compound & space group & case & method & defect formation energy E$_{form}$ of a closely spaced antisite pair [eV] \\
\hline
BiTeS4 & C2 & Te and Bi on each other's sites, charge: 0 & ML-r2SCAN & 0.27 \\